Compound, Space group, System, Method, Remark, Result
hexagonal molybdenum disulfide (0001)/SrAu2S4(100) (I4_1/a) junction, -, -, ML-r2SCAN+rVV10, this method failed a lab check, work of separation W_sep 0.27 J m⁻²
C15H12S4, P21212, -, ML-HSE06, -, electronic dielectric constant 3.31
MgAuGa2, Pm, -, ML-r2SCAN, -, ΔH_f -0.27 eV/atom
"glassy Co–Hf–P (81 at.% Co, 14 at.% Hf and 5 at.% P)", -, -, ML-r2SCAN, a learned potential made the glass, mass density ρ_m 10.12 g/cc
Li2S·5H2O(112), Cmcm, -, ML-r2SCAN+rVV10, -, ionization potential (IP) 4.98 eV
AlBa3C2, P6_3/mmc, "Al–Ba exchange defect, charge: 0", ML-r2SCAN, -, site-exchange energy for two neighboring atoms 3.18 eV
HfIr3/boron phosphide (001) metal-semiconductor junction, -, -, ML-r2SCAN with HSE06 band edges, this method failed a lab check, φ_Bn 1.15 eV
junction between Na0.5K0.5TaO3 and SrTi0.75Zr0.25O3 grown on YLuO3(001), -, -, an ML model of a dielectric-dependent hybrid + spin-orbit coupling, this method failed a lab check, electron barrier from K0.5Na0.5TaO3 into SrZr0.25Ti0.75O3 -0.07 eV
aluminum phosphate (0001)/zinc metagermanate (0001) junction, -, -, ML-r2SCAN+rVV10, this method failed a lab check, work of separation W_sep 1.92 J m⁻²
copper zinc germanium sulfide (001) grown on Rb2PtS2(011), -, -, ML-r2SCAN+rVV10 with HSE06 band edges, -, hole barrier from Cu2ZnGeS4 into Rb2PtS2 -0.19 eV
Bi2InCdSr(0001), R-3m, -, ML-r2SCAN, -, γ_surf 0.30 J m⁻²
Co5Ge3H(102), I4/mcm, -, ML-r2SCAN, -, work function Φ 4.66 eV
Ge–Se glass (56 at.% Ge and 44 at.% Se), -, -, ML-r2SCAN with HSE06's shift, a learned potential made the glass; this method failed a lab check, predicted Tauc optical gap 0.64 eV
film of a-TiO1.71N0.19 on single-layer molybdenum diselenide, -, -, ML-r2SCAN with hybrid band edges, a learned potential made the glass; this method failed a lab check, electron injection barrier -0.06 eV
TiZr2N3(101), I4/mmm, -, an ML model of the study of adsorption in HSE06+D4 (starting from r2SCAN's structures), -, HSE06-D4 E_ad of H -1.01 eV
P-3m1 Sb2Te(0001) on Fm-3m SrF2(111), -, -, ML-r2SCAN+rVV10, this method failed a lab check, work of separation W_sep 0.24 J m⁻²
"zirconium tantalum titanium yttrium oxide glass (Ta/(Zr+Ta+Ti+Y) = 0.28, Ti/(Zr+Ta+Ti+Y) = 0.25, Y/(Zr+Ta+Ti+Y) = 0.09)", -, -, ML-r2SCAN, a learned potential made the glass, ε_s 22.8
Ru, P6_3/mmc, dilute Au dopant, ML-r2SCAN, -, solution energy relative to the elemental solute 1.45 eV
Lu4NaSi8PON16, P1, "neutral P vacancy, P-rich", ML-r2SCAN, -, defect formation energy 8.23 eV
junction between potassium tantalate and strontium zirconate grown on BaSnO3(001), -, -, an ML model of a dielectric-dependent hybrid + spin-orbit coupling, this method failed a lab check, electron barrier from KTaO3 into SrZrO3 1.90 eV
Y3LaAs4O16, I4_1/amd, -, ML-GW (G0W0@r2SCAN), -, predicted VBM–CBM gap 6.97 eV
Pd5Te8, P-1, -, ML-r2SCAN, -, ΔH_f -0.28 eV/atom
junction between CdSe0.6875S0.3125 and In0.6875Ga0.3125As0.4375Sb0.5625 grown on GaSb(001), -, -, ML-HSE06 + spin-orbit coupling, this method failed a lab check, hole barrier from CdS0.3125Se0.6875 into In0.6875Ga0.3125As0.4375Sb0.5625 -1.36 eV
C14H14O3, P-1, "neutral O vacancy, O-rich", ML-r2SCAN, -, defect formation energy 2.67 eV